Approximate values from a learned model for possibly hypothetical materials:

Q: What does ML-r2SCAN+rVV10 give for As₃Br₁₈Fr₄PRb₂ (P3̄m1)?
A: The effective mass of holes is 1.23 m₀.